Machine-learning estimates, not calculations

{"compound": "θ-Al2O3", "space_group": "C2/m", "system": "Cd on Al's site next to a vacancy of Al", "method": "ML-HSE", "remark": "shallow levels aren't counted", "transition level above valence band (-2/-3) [eV]": 2.29}
{"compound": "monoclinic ZrO2", "system": "Ge on the Zr site next to W on the Zr site", "method": "ML-estimated HSE", "remark": "shallow levels aren't counted", "transition level above valence band (+3/+2) [eV]": 0.16}
{"compound": "zinc-blende GaP", "space_group": "F-43m", "system": "S on P's site next to a vacancy of P", "method": "ML-HSE", "remark": "shallow levels aren't counted", "transition level above valence band (+2/0) [eV]": 0.78}
{"compound": "ZnGaInO4", "space_group": "P2/m", "system": "B on the Zn site next to an In monovacancy, compositionally ordered alloy", "method": "ML-predicted HSE", "remark": "shallow levels aren't counted", "transition level above valence band (-1/-2) [eV]": 1.26}